Estimated by a model fitted to DFT

[ML-estimated HSE06] wurtzite GaN in P63mc, interstitial Be next to interstitial Ga: binding energy (positive if they attract) (Be_i(+2) + Ga_i(+1) + 2 e⁻ → Be_i–Ga_i(+1)) = 0.7 eV
[estimated HSE06] wurtzite BeO, Ti_Be-V_O pair (remark: shallow levels aren't counted): +4/+2 ionization level above the VBM = 1.79 eV
[ML-estimated HSE06] bixbyite In2O3 in Ia-3, one Mn atom in place of a host In atom adjacent to a single Y atom replacing In: binding energy (positive if they attract) (Mn_In(0) + Y_In(0) → Mn_In–Y_In(0)) = 0.09 eV
[estimated HSE06] zinc-blende GaSb, 1NN complex of Ti on the Ga sublattice with a single Ga vacancy: neutral complex dissociation energy = 1.16 eV
[estimated HSE06] zinc-blende InP, 1NN complex of Cu at a site normally held by In with Li at an interstitial site (remark: shallow levels aren't counted): 0/-1 level below the conduction band minimum = 1.22 eV
[ML-estimated HSE06] wurtzite AlN in P63mc, Sn_Al-Zr_Al complex (remark: shallow levels aren't counted): thermodynamic 0/-1 level above the valence band = 4.63 eV
[ML-predicted HSE06] monoclinic HfO2, Fe_Hf-Lu_Hf pair: binding energy (positive if they attract) (Fe_Hf(-1) + Lu_Hf(-1) → Fe_Hf–Lu_Hf(-2)) = -0.14 eV
[ML-HSE06] bulk 2H-WSe2, P-on-Se substitution and K substituting for W on neighbouring sites (remark: shallow levels aren't counted): 0/-1 ionization level above the VBM = 0.63 eV
[surrogate HSE06] InGaZnO4 in P2/m, complex of Ti occupying one Ga site and Ag occupying one Zn site at nearest-neighbour separation, an ordered alloy: energy lowering upon pairing, Ag_Zn(0) + Ti_Ga(+1) → Ag_Zn–Ti_Ga(+1) = 0.15 eV
[surrogate r2SCAN] CdTe in F-43m, S_i, q = 0, zinc-blende: migration barrier = 0.55 eV
[ML-HSE06] bixbyite Sc2O3, Cu on Sc's site next to interstitial H: binding energy at E_F = mid-gap = 1.21 eV
[ML-HSE06] rutile TiO2 in P42/mnm, Mn_Ti-Cl_i pair: charge-neutral pair binding energy = 0.69 eV